compound & symmetry & theory & electron density of states mass [m_e] \\
\hline
Cu2BaV2O8 & R-3m & ML-r2SCAN & 12.7 \\
monoclinic ClFINbO & No. 5 & ML-r2SCAN+rVV10 & 6.5 \\
orthorhombic Br3H3SeSn & No. 26 & ML-r2SCAN+rVV10 & 0.57 \\
monoclinic Ag2K3LiSe6 & No. 12 & ML-r2SCAN+rVV10 & 1.35 \\
Cs9Bi5Te9S3 & P1 & ML-r2SCAN+rVV10 & 1.51 \\
Fr2Na2CdAt2Br9 & P21/c & ML-r2SCAN+rVV10 & 5.2 \\
monoclinic C20H28MnK2O26 & No. 12 & ML-r2SCAN+U+rVV10 & 5.0 \\
rhombohedral MoO3W & No. 161 & ML-r2SCAN+U & 5.3 \\
triclinic AtHK2 & No. 1 & ML-r2SCAN & 0.59 \\
tetragonal GdMo4Na5O16 & No. 88 & ML-r2SCAN & 4.7 \\
tetragonal Ga3P8Zn2 & No. 96 & ML-r2SCAN & 1.62 \\
orthorhombic CuS4YZr & No. 74 & ML-r2SCAN & 0.32 \\
monoclinic Be2MnP4Zn & No. 14 & ML-r2SCAN & 1.66 \\
orthorhombic CuInSb2Se5 & No. 36 & ML-r2SCAN+rVV10 & 0.41 \\
rhombohedral CsErS2 & No. 166 & ML-r2SCAN+rVV10 & 1.09 \\
CsRbAs2Se4 & C2 & ML-r2SCAN+rVV10 & 1.14 \\
rhombohedral C8H14Cl4O4 & No. 166 & ML-r2SCAN+rVV10 & 6.7 \\
cubic CaO6Ra2S & No. 225 & ML-r2SCAN & 0.53 \\
La(SO4)Cl & P21/c & ML-r2SCAN & 18.8 \\
triclinic Ca4ClFHg2O17Pt6 & No. 2 & ML-r2SCAN+rVV10 & 2.23 \\
C4H5CoN9 & P21/c & ML-r2SCAN+rVV10 & 8.8 \\
triclinic Bi3I24O16Pr21Te8 & No. 2 & ML-r2SCAN & 2.34 \\
Ba4Nd2Mg8Zr3O21 & P-4n2 & ML-r2SCAN & 1.22 \\
tetragonal GeMgO4Sr & No. 141 & ML-r2SCAN & 0.41 \\